# Neural-network predictions for possibly hypothetical materials (not first-principles results)

crystal; theory; remark; result
InxAl1−xAs (x = 0.25)/Al0.5625Ga0.4375As0.9375Sb0.0625 heterojunction, coherently strained to (001)-oriented InP; ML-HSE06+SOC; this method failed a lab check; VBO (In0.25Al0.75As relative to Al0.5625Ga0.4375As0.9375Sb0.0625) -0.27 eV
Al0.0625Ga0.9375As0.5625Sb0.4375/indium phosphide heterojunction, coherently strained to (110)-oriented InP; ML-HSE06+SOC; this method failed a lab check; VBO (Al0.0625Ga0.9375As0.5625Sb0.4375 relative to InP) 0.78 eV
magnesium sulfide/In0.25Al0.1875Ga0.5625As heterojunction, coherently strained to (001)-oriented ZnSe; ML-HSE06+SOC; this method failed a lab check; VBO (MgS relative to In0.25Al0.1875Ga0.5625As) -2.45 eV
Si0.59375Ge0.28125Sn0.125/Al0.8125Ga0.1875As0.875Sb0.125 on Ge0.9Sn0.1(001); ML-HSE06+SOC; this method failed a lab check; VBO (Si0.59375Ge0.28125Sn0.125 relative to Al0.8125Ga0.1875As0.875Sb0.125) 0.50 eV
cadmium sulfide/AlAs1−xPx (x = 0.1875) heterojunction, coherently strained to (001)-oriented InP; ML-HSE06+SOC; this method failed a lab check; VBO (CdS relative to AlAs0.8125P0.1875) -1.07 eV
InxGa1−xAs (x = 0.8125)/In0.5Ga0.5As0.9375P0.0625 heterojunction, coherently strained to (001)-oriented GaSb; ML-HSE06+SOC; this method failed a lab check; VBO (In0.8125Ga0.1875As relative to In0.5Ga0.5As0.9375P0.0625) -0.09 eV
MgxZn1−xO (x = 0.3125)/Mg0.125Cd0.1875Zn0.6875O heterojunction, coherently strained to (10−10)-oriented ZnO; ML-HSE06+SOC; this method failed a lab check; VBO (Mg0.3125Zn0.6875O relative to Mg0.125Cd0.1875Zn0.6875O) -0.20 eV
Cd0.125Zn0.875O/Al0.375Ga0.625N on In0.3125Al0.6875N(0001); ML-HSE06+SOC; this method failed a lab check; VBO (Cd0.125Zn0.875O relative to Al0.375Ga0.625N) 0.30 eV
Al0.6875Ga0.3125As0.125P0.875/ZnSe0.9375Te0.0625 on AlP(110); ML-HSE06+SOC; this method failed a lab check; VBO (Al0.6875Ga0.3125As0.125P0.875 relative to ZnSe0.9375Te0.0625) -0.13 eV
Si0.5625Ge0.34375Sn0.09375/silicon heterojunction, coherently strained to (001)-oriented Si; ML-HSE06+SOC; this method failed a lab check; VBO (Si0.5625Ge0.34375Sn0.09375 relative to Si) 0.70 eV
AlP1−xSbx (x = 0.875)/In0.4375Al0.5625As0.625P0.375 heterojunction, coherently strained to (001)-oriented Zn0.875Mg0.125Te; ML-HSE06+SOC; this method failed a lab check; VBO (AlP0.125Sb0.875 relative to In0.4375Al0.5625As0.625P0.375) 0.36 eV
In0.4375Ga0.5625As0.6875Sb0.3125/HgxZn1−xTe (x = 0.5) heterojunction, coherently strained to (001)-oriented GaSb; ML-HSE06+SOC; this method failed a lab check; VBO (In0.4375Ga0.5625As0.6875Sb0.3125 relative to Hg0.5Zn0.5Te) 0.05 eV
Hg0.5Mg0.5Se0.125Te0.875/InxAl1−xSb (x = 0.75) heterojunction, coherently strained to (110)-oriented InSb; ML-HSE06+SOC; this method failed a lab check; VBO (Hg0.5Mg0.5Se0.125Te0.875 relative to In0.75Al0.25Sb) -0.69 eV
GaAs0.5Sb0.5/InAs on In0.9375Al0.0625As(001); ML-HSE06+SOC; this method failed a lab check; VBO (GaAs0.5Sb0.5 relative to InAs) 0.43 eV
Zn0.4375Cd0.5625Se/Al0.25Ga0.75Sb on InP(001); ML-HSE06+SOC; this method failed a lab check; VBO (Zn0.4375Cd0.5625Se relative to Al0.25Ga0.75Sb) -1.62 eV
In0.125Al0.0625Ga0.8125As/Al0.4375Ga0.5625As0.9375Sb0.0625 heterojunction, coherently strained to (001)-oriented InP; ML-HSE06+SOC; this method failed a lab check; VBO (In0.125Al0.0625Ga0.8125As relative to Al0.4375Ga0.5625As0.9375Sb0.0625) 0.11 eV
InxGa1−xAs (x = 0.3125)/GaAs1−xPx (x = 0.125) heterojunction, coherently strained to (110)-oriented Zn0.6875Cd0.3125Se; ML-HSE06+SOC; this method failed a lab check; VBO (In0.3125Ga0.6875As relative to GaAs0.875P0.125) -0.01 eV
GaAs1−xPx (x = 0.8125)/In0.3125Ga0.6875As0.25P0.75 heterojunction, coherently strained to (110)-oriented GaAs; ML-HSE06+SOC; this method failed a lab check; VBO (GaAs0.1875P0.8125 relative to In0.3125Ga0.6875As0.25P0.75) 0.05 eV
GaAs1−xPx (x = 0.875)/In0.4375Al0.3125Ga0.25P heterojunction, coherently strained to (110)-oriented GaAs; ML-HSE06+SOC; this method failed a lab check; VBO (GaAs0.125P0.875 relative to In0.4375Al0.3125Ga0.25P) 0.36 eV
InxAl1−xP (x = 0.1875)/gallium arsenide heterojunction, coherently strained to (001)-oriented GaAs0.8125P0.1875; ML-HSE06+SOC; this method failed a lab check; VBO (In0.1875Al0.8125P relative to GaAs) -0.93 eV
zinc telluride/Al0.625Ga0.375As0.375Sb0.625 heterojunction, coherently strained to (001)-oriented GaAs; ML-HSE06+SOC; this method failed a lab check; VBO (ZnTe relative to Al0.625Ga0.375As0.375Sb0.625) -0.24 eV
InxAl1−xP (x = 0.875)/CdxMg1−xS (x = 0.5625) heterojunction, coherently strained to (110)-oriented Zn0.3125Cd0.6875Se; ML-HSE06+SOC; this method failed a lab check; VBO (In0.875Al0.125P relative to Cd0.5625Mg0.4375S) 1.26 eV
AlAs0.3125Sb0.6875/Al0.9375Ga0.0625As0.125Sb0.875 on InP(001); ML-HSE06+SOC; this method failed a lab check; VBO (AlAs0.3125Sb0.6875 relative to Al0.9375Ga0.0625As0.125Sb0.875) -0.20 eV
AlxGa1−xSb (x = 0.625)/aluminum antimonide heterojunction, coherently strained to (110)-oriented InAs; ML-HSE06+SOC; this method failed a lab check; VBO (Al0.625Ga0.375Sb relative to AlSb) 0.17 eV